Machine-learning estimates, not calculations

{"formula": "polar orthorhombic HfO2", "sg": "Pca21", "case": "Zr_Hf substitutional defect directly beside one Cu atom in place of a host Hf atom", "xc": "ML-estimated HSE06", "binding energy (positive if they attract) (between neutral defects) [eV]": 0.12}
{"formula": "zinc-blende GaAs", "case": "Li at an interstitial site paired with interstitial As at nearest-neighbour distance", "xc": "ML-predicted HSE06", "association energy for As_i(+1) + Li_i(+1) → As_i–Li_i(+2) [eV]": -0.04}
{"formula": "silicon", "case": "Be at a site normally held by Si paired with the Cl-on-Si substitution at nearest-neighbour distance", "xc": "ML-HSE06", "association energy for Be_Si(-2) + Cl_Si(+1) → Be_Si–Cl_Si(-1) [eV]": 1.96}
{"formula": "Hf0.5Zr0.5O2 in hafnia's polar orthorhombic form, with Hf and Zr in alternate (001) planes", "case": "C on Zr's site next to Li on Zr's site", "xc": "ML-estimated HSE06", "binding energy (positive if they attract) (C_Zr(+1) + Li_Zr(0) → C_Zr–Li_Zr(+1)) [eV]": 1.39}